Within ML-RPBE, a (010)-oriented surface of Cs<sub>2</sub>BeSe<sub>2</sub> (Ibam) is found to have an adsorption energy of H by RPBE of 1.7 eV.

A (11-21)-oriented surface of Mn<sub>3</sub>Fe<sub>3</sub>Ge<sub>2</sub> (P-6m2) was studied in ML-RPBE, where its adsorption energy of C by RPBE equals 1.7 eV.

The (131) surface of Hf6O5 (C2/m) was studied in ML-RPBE, where its adsorption energy of O by RPBE equals -2.5 eV.

The (113) surface of Cu4SrAl (P4/nmm) was studied in ML-r2SCAN meta-GGA, where its adsorption energy of H by r2SCAN equals -0.6 eV.